Estimates, from a fitted model

# ML-estimated forbidden gap [electron volts]; ML-estimated high-frequency dielectric constant; ML-estimated thermal conductivity [W/(m K)]; ML-estimated Young's modulus [GPa]; ML-estimated coefficient of thermal expansion [10⁻⁶ K⁻¹]
MnP3.84Ga0.16 0.34 17.1 10 252 8.6
BaMg3O4 (Pm-3n) 5.31 3.33 4.6 169 11.9
Rb2NiAs2S6 1.50 5.1 1.1 25.7 26.5
Ba3Li2Y2Mo2O13 2.89 4.31 1.7 136 13.0
Sc2ZnSe0.97S3.03 1.87 6.2 2.9 84 9.3
K4Mg3Sn6Se17 1.93 5.3 0.9 27.2 17.4
Cu2NiGeSe4 (I-4) 1.11 12.9 2.1 66 10.0
K2ZrF2(SeO3)2 (Cmce) 4.77 2.90 1.3 48.7 24.2
IrNF (R-3m) 1.43 8.3 18 173 8.3
GaRbSe2 (R-3m) 2.64 4.44 1.4 28.6 24.0
NiAg(GeS3)2 1.79 6.8 1.3 48.7 12.1
Gd3Se2NO11 4.37 3.59 1.9 85 13.6
Cs2Gd4Cu4S9 2.00 6.3 0.9 74 15.1
Rb2Nd2Ti3O10 3.39 4.44 1.7 158 11.6
Fe0.2Al0.8BiSCl4 2.14 3.94 0.63 22.7 19.6
Sr3SbAs 1.18 8.4 1.2 57 15.5
AlIn2S3 2.14 7.4 2.0 44.0 15.1
Gd2Se0.6Te0.4I2O11 4.09 3.82 1.3 73 15.6
Y2FeTiO6 (P21/c) 1.17 4.78 2.6 184 9.4
SmAgSe2 1.62 7.9 0.9 62 13.5
LiInSiS4 3.62 4.74 2.2 44.1 10.3
AgBiBr6Rb2 (Fm-3m) 2.09 4.65 0.37 21.7 25.0
Mg3SnCdP4 1.41 9.3 1.8 77 10.2
Mg0.58Mn0.42GeN2 2.89 4.79 11 204 4.8
HgAs4O8 (C2/c) 3.36 3.98 1.7 42.6 20.5
Ga0.85Al0.15CuS2 2.57 6.3 3.7 96 8.4
Cu3PtS4 0.85 10.7 3.2 75 9.4
HgSm2O4 3.36 4.39 2.4 106 9.2
In0.4Al0.6As0.1P0.9 2.26 8.1 11 104 4.2
Rb8InIO8 3.07 2.79 0.69 32.5 28.1
Zn6Ge3Te2O16 4.08 3.41 1.6 82 9.6
Cs3LaS2O9 6.80 2.66 1.2 41.4 23.4